Estimates, from a fitted model

For each compound: ML-estimated melting point [kelvin]; ML-estimated tensile modulus [GPa]; ML-estimated shear modulus [GPa]; ML-estimated volume per atom V₀ [Å³]
BaZn 877 31.8 12.9 35
Tb₂Zr₂O₇ 2527 231 91 13.2
Rh₂Co (space group Fd-3m, No. 227) 1766 297 115 13.1
Cu₂TeI₆ 635 21.9 8.4 35
Ir₃Cd₂S₂ 1408 113 41.9 17.7
GeBrF 438 22.4 9.1 23
ZrPb₃ 1099 48.3 17.8 26
selenium tetrafluoride (space group P2₁2₁2₁, No. 19) 254 18.2 7.1 15.6
rubidium lead fluoride 893 36.4 13.5 21
Cd3Ga8FeS16 1344 62 23.7 22
CoI₃ 564 21.3 8.1 34
Sn0.6Br0.4 561 27.3 10.4 32
NaSTiN 1527 111 43.6 15.6
Rb₂AgP₃Se₆ 720 22.7 8.7 29
Na₄CaP₂ (space group R-3m, No. 166) 1145 52 21.6 24
Y3PO7 (space group P-1) 2209 175 68 12.7
B₄P₆O₂₁ 1064 116 53 10.9
Cr₃Lu₈ 1465 77 30.5 25
RbNb₂BSe₁₀ 975 27.8 11.0 26
MgZnSi 1179 121 52 18.6
LuNiSi₂ 1710 182 71 15.5
S13Ho 525 19.7 7.8 26
KSn3 680 29.5 11.2 33
EuTl 1253 43.6 17.4 31
Ce26In9Ru8 1098 58 21.6 28
Eu3GaCoS7 1529 74 28.7 21
TlRh 1313 93 33.8 17.6
AgNiRh₂Se₆Y 1282 77 28.7 19.9
SrGa2GeS6 1221 60 22.5 22
YbScS3 1775 95 36.6 21
Rb₃CrI₆ 759 13.8 5.3 43
Co₂Bi₉Pt₂Rh₁₂ 1219 124 45.3 17.7